Properties predicted by machine learning for possibly hypothetical materials (not first-principles results)

ML-r2SCAN+rVV10 with HSE06 band edges predicts that monolayer SnS on a NiSi₂(111) electrode (remark: this method failed a lab check) has an electron injection barrier of 1.0 eV.
ML-r2SCAN+rVV10 with HSE06 band edges predicts that monolayer antimonene on Sc(10-10) (remark: this method failed a lab check) has an electron injection barrier of 1.3 eV.